| crystal | theory | remark | gravimetric density [g/cm^3] |
|---|---|---|---|
| amorphous Ca68Si28Sr4 oxide | ML-r2SCAN+rVV10 | a learned potential made the glass | 3.00 |